# A fitted model's guesses for real and hypothetical materials (not simulated directly)

When CuNiBr8 (C2/m) is calculated with ML-DFT (r2SCAN), the ρ is 4.30 g/cm3.
When PdSi3As2 (P1) is calculated with ML-DFT (r2SCAN), the ρ is 5.00 g/cm3.
We ran ML-r2SCAN+rVV10 on Y4SnPbSe8 (Cm) and found that its cohesion energy calculated with SO coupling is 4.75 eV per atom.
We ran ML-DFT (r2SCAN) on Ca2Ti6Al6In8Au (P-1) and found that its imaginary part of the interband dielectric function at 0.5 eV is 60.